Estimated by a model fitted to DFT

bixbyite In2O3, substitutional Sr on the In sublattice next to an extra, interstitial C atom / ML-predicted HSE06 / energy released by the reaction Sr_In(-1) + C_i(+2) → Sr_In–C_i(+1): 1.19 eV